Crystal  Space group  Functional  Plasma frequency [eV]
TiCr2Ga18Fe18  P4/nmm  ML-r2SCAN  2.61
Au4Mg2Ni  I4/mmm, tetragonal  ML-r2SCAN  4.99
BaCrCuGe2  I-4m2, tetragonal  ML-r2SCAN  2.70
LiRu9  Pnma, orthorhombic  ML-r2SCAN  4.77